ML-r²SCAN+rVV10 gives SrGeN2(101) in I-42d a specific surface energy of 1.63 J/m². ML-r²SCAN+D3 predicts that amorphous Te0.8Ge0.12S0.05As0.03 (remark: a learned potential made the glass) has a predicted electronic band gap ignoring tail states of 0.96 eV.